Ba2Ca3Ag (R-3m, no. 166); ML-r²SCAN; enthalpy of formation: 0.0 eV/atom
film of TaSb2(001) on SrTiO3(100); ML-r²SCAN+rVV10 with HSE06 band edges (remark: this method failed a lab check); electron injection barrier: 0.2 eV
body-centered cubic tantalum metal, dilute solid solution of titanium; ML-r²SCAN; enthalpy of solution from the pure element: 0.3 eV
ZrCrB (P-62m); ML-r²SCAN; plasma frequency ω_p: 2.8 eV
a-Zr0.9Ti0.1O1.22Sb0.52 on 4H-SiC; ML-r²SCAN with hybrid band edges (remark: a learned potential made the glass; this method failed a lab check); electron injection barrier: -0.2 eV
Fr2ZrMoPbCl12 (P21); ML-HSE06, on the structure from r²SCAN+U; high-frequency dielectric constant: 3.2
chalcopyrite Ga0.5In0.5As, As_i; ML-r²SCAN with HSE06 band edges (remark: further charges may be stable); (+1/0) donor level above the valence band: 0.7 eV
amorphous As52Al36Zr12 oxynitride with 50% N; ML-r²SCAN+rVV10 (remark: a learned potential made the glass); ΔE_f: -1.6 eV/atom
monolayer phosphorene/Ti(0001); ML-r²SCAN+rVV10 with HSE06 band edges (remark: this method failed a lab check); electron injection barrier: 0.8 eV
Ba6Cr12SiGe2Se30 (Cm, no. 8); ML-r²SCAN+rVV10 (remark: without LO-TO splitting); highest Γ-point phonon frequency: 369 cm^-1
Rb2In2As2O (C2/m), C on As's site; ML-HSE (remark: further charges may be stable); acceptor ionization energy (0/-1): 0.7 eV
MoNi2ZnP3 (R3m, no. 160); ML-r²SCAN+rVV10; enthalpy of formation: -0.4 eV/atom